Estimated by a model fitted to DFT

Compound	Symmetry	System	Functional	Complex binding energy (energy cost of separating the pair) for EF = Ev + Eg/2 [eV]
monoclinic HfO2	P21/c	vacancy of O next to interstitial Co	estimated HSE06	0.18